Learned estimates of DFT results for possibly hypothetical materials (not calculations):

Crystal & Symmetry & System & Functional & Remark & Result \\
\hline
Cs3Cu5Te4 & P-3m1 & - & ML-HSE06+D3 & - & estimated band gap 1.7 eV \\
Ba$_{2}$OTe(001)/AgTaF$_{6}$(001) interface & - & - & ML-r2SCAN+rVV10 & this method failed a lab check & work of separation 0.8 J/m² \\
ordered SiSe$_{0.5}$S$_{1.5}$ & Cm & antisite selenium on the sulfur sublattice & ML-r2SCAN+rVV10 with HSE06 band edges & further charges may be stable & transition level above valence band (+1/0) 0.0 eV \\
Pb$_{2}$NiSe$_{4}$ bilayer & - & - & ML-r2SCAN+rVV10 & this method failed a lab check & work of separation 0.41 J/m² \\
BSe & P6$_{3}$/mmc & temperature: 300 & ML-DFT (r2SCAN) & - & mean lattice thermal conductivity with one isotope of each element at 300 K by the Boltzmann equation in r2SCAN 128 W/(m K) \\
AgCdAlTe3 & Cm & Cd on Ag's site & ML-r2SCAN+rVV10 with HSE06 band edges & further charges may be stable & transition level above valence band (+1/0) 1.3 eV \\
Zr & P6/mmm & dilute Cr solute & ML-DFT (r2SCAN) & - & heat of solution from its element 0.8 eV \\
ordered U$_{3}$PS$_{0.5}$Se$_{1.5}$ & C2/m & - & ML-hybrid DFT (HSE06) & - & estimated band gap 0.0 eV \\
PbCaTe$_{2}$ & Fd$\bar{3}$m & tellurium monovacancy, defect formation energy minimized over growth conditions & ML-r2SCAN with HSE06 band edges & further charges may be stable & formation energy with Fermi level in mid gap 1.8 eV \\
NiCd$_{18}$Cr$_{6}$S$_{28}$ & P2 & - & ML-r2SCANh & - & estimated band gap 1.1 eV \\
GaAs/In$_{x}$Al$_{1-x}$As (x = 0.1875), (001) orientation, at the in-plane lattice constant of InP & - & - & ML-HSE06+SOC & this method failed a lab check & hole barrier from the first layer into the second 0.5 eV \\
single-layer α-In$_{2}$Se$_{3}$ (octahedral In down)/Sn(100) interface & - & - & ML-r2SCAN+rVV10 & - & unrelaxed work of separation 0.5 J/m² \\